Surrogate-model predictions

## monoclinic HfO2 (P21/c), Ba on Hf's site next to Li on Hf's site
ML-estimated DFT-HSE06 results
remark: shallow levels aren't counted
acceptor level (0/−) above E$_v$: 0.98 eV

## sapphire (aluminum oxide), complex formed by As incorporated on the O sublattice and Hf incorporated on the Al sublattice (As$_{\mathrm{O}}$–Hf$_{\mathrm{Al}}$)
surrogate DFT-HSE06 results
remark: shallow levels aren't counted
donor level (+/0) above E$_v$: 2.99 eV

## Si2N2O (Cmc21), vacancy of N next to interstitial Cl
estimated DFT-HSE06 results
association energy (neutral defects, positive means attraction): 3.96 eV

## zinc-blende SiGe (F-43m), As on Ge's site next to interstitial O, an ordered alloy
ML-estimated DFT-HSE06 results
remark: shallow levels aren't counted
transition level (+/−) above E$_v$: 1.09 eV

## zinc telluride (ZnTe), complex formed by Ge incorporated on the Zn sublattice and Mg incorporated on the Zn sublattice (Ge$_{\mathrm{Zn}}$–Mg$_{\mathrm{Zn}}$)
estimated DFT-HSE06 results
remark: shallow levels aren't counted
transition level (2+/0) below E$_c$: 1.4 eV

## rutile GeO2 (P42/mnm), Al on Ge's site next to interstitial Cl
ML-DFT-HSE06 results
association energy (neutral defects, positive means attraction): 4.4 eV

## 2H-molybdenum disulphide, complex formed by Sc incorporated on the Mo sublattice and interstitial Ni (Sc$_{\mathrm{Mo}}$–Ni$_{\mathrm{i}}$)
ML-DFT-HSE06 results
remark: shallow levels aren't counted
acceptor level (0/−) above E$_v$: 0.16 eV

## anatase titania (I4$_1$/amd, tetragonal), F–vacancy pair moving on the O sublattice, 1+ charge state
estimated DFT-r2SCAN results
migration barrier: 2.35 eV

## tetragonal STO, complex formed by Be incorporated on the Sr sublattice and W incorporated on the Ti sublattice (Be$_{\mathrm{Sr}}$–W$_{\mathrm{Ti}}$)
surrogate DFT-HSE06 results
association energy (Fermi level at the host's own trapped hole's level, positive means attraction): 0.11 eV

## InGaZnO4 (P2/m), Zr on Zn's site next to a vacancy of O, an ordered alloy
ML-predicted DFT-HSE06 results
association energy (Fermi energy at the valence band edge, positive means attraction): -1.26 eV

## InGaAs2 (P-4m2), Mn migration by the interstitial mechanism, ordered zinc-blende, charge +1
ML-predicted DFT-HSE06 results
migration barrier: 0.47 eV

## copper(I) oxide (Cu$_2$O) (Pn$\bar{3}$m, cubic), complex formed by interstitial C and interstitial K (C$_{\mathrm{i}}$–K$_{\mathrm{i}}$)
ML-DFT-HSE06 results
remark: shallow levels aren't counted
acceptor level (0/−) below E$_c$: 0.78 eV